Estimated by a model fitted to DFT

ML-predicted HSE06 run on polar orthorhombic hafnium(IV) oxide (Pca21, #29), nearest-neighbor C_O–S_O pair (remark: shallow levels aren't counted) finished: transition level above valence band (+4/+2) = 2.64 eV
ML-HSE06 run on monoclinic zirconium(IV) oxide, nearest-neighbor Li_Zr–Si_Zr pair (remark: shallow levels aren't counted) finished: transition level above valence band (-1/-3) = 1.83 eV
ML-estimated HSE06 run on alpha-aluminum(III) oxide, nearest-neighbor B_Al–Cl_i pair (remark: shallow levels aren't counted) finished: transition level above valence band (0/-1) = 4.42 eV
ML-predicted HSE06 run on 4H-carborundum (P63mc, #186), nearest-neighbor B_Si–Se_Si pair (remark: shallow levels aren't counted) finished: transition level above valence band (0/-1) = 2.6 eV
ML-HSE06 run on β-gallium sesquioxide (C2/m, #12), nearest-neighbor Ge_Ga–Zn_Ga pair (remark: shallow levels aren't counted) finished: transition level above valence band (+2/+1) = 0.33 eV
ML-predicted HSE06 run on ordered Hf0.5Zr0.5O2 (Pc, #7), nearest-neighbor In_Hf–Li_i pair, ordered alloy structure (remark: shallow levels aren't counted) finished: transition level above valence band (+1/0) = 0.47 eV
surrogate HSE06 run on wurtzite AlN (P63mc), Zn on Al's site next to interstitial vanadium (V, which isn't a vacancy) (remark: shallow levels aren't counted) finished: transition level above valence band (0/-1) = 4.81 eV
estimated HSE06 run on MgO (Fm-3m), Ti on Mg's site next to interstitial Be (remark: shallow levels aren't counted) finished: transition level above valence band (+4/+3) = 2.25 eV
surrogate HSE06 run on zinc-blende Si0.5Ge0.5 (F-43m, #216), complex formed by an interstitial H atom and an interstitial vanadium atom, ordered alloy structure (remark: shallow levels aren't counted) finished: transition level above valence band (+1/0) = 0.54 eV
estimated HSE06 run on gallium mononitride, nearest-neighbor Cl_N–Cr_i pair (remark: shallow levels aren't counted) finished: transition level above valence band (+3/+2) = 1.44 eV
ML-estimated HSE06 run on alpha-quartz SiO2 (P3221), Te on O's site next to a vacancy of Si (remark: shallow levels aren't counted) finished: transition level above valence band (0/-1) = 5.14 eV
surrogate HSE06 run on c-diindium trioxide, nearest-neighbor Fe_In–Nb_In pair (remark: shallow levels aren't counted) finished: transition level above valence band (+2/+1) = 1.59 eV
ML-estimated HSE06 run on indium monophosphide, nearest-neighbor Ba_In–Se_P pair (remark: shallow levels aren't counted) finished: transition level above valence band (+1/0) = 0.01 eV